Estimates from a network trained on simulations:

Calculations on Cu2NbO4F in P21/c with ML-r2SCAN+U+rVV10 yield a net magnetization of 0.00 T.
With ML-DFT (r2SCAN), we obtain for Mo4Ru5In in P4/mmm a net magnetization of 0.06 T.
Calculations on TlFe(ZnO3)(TeO3) in No. 1 with ML-r2SCAN+U+rVV10 yield a net magnetization of 0.00 T.
With ML-r2SCAN0, we obtain for Ba9Pb17CrO27 in No. 8 a net magnetization of 0.02 T.
With ML-r2SCAN+U, we obtain for Hf3VAu3O8 in Pbcm a net magnetization of 0.00 T.
Calculations on Lu3V2Si3 in Cmcm with ML-DFT (r2SCAN) yield a net magnetization of 0.00 T.
Calculations on Sr47NiSn16O16 in No. 42 with ML-DFT (r2SCAN) yield a net magnetization of 0.00 T.
With ML-r2SCAN+U, we obtain for CaCo2Sb2O8 in No. 36 a net magnetization of 0.00 T.
With ML-DFT (r2SCAN), we obtain for Mn2PtCuSb2 in No. 160 a net magnetization of 0.91 T.
With ML-DFT (r2SCAN), we obtain for AgYMo2O8 in No. 5 a net magnetization of 0.01 T.
With ML-vdW-DF-cx, we obtain for Ti2MnCo5B2 in P4/mbm a net magnetization of 0.62 T.
With ML-DFT (r2SCAN), we obtain for KAlCr4Se8 in F-43m a net magnetization of 0.42 T.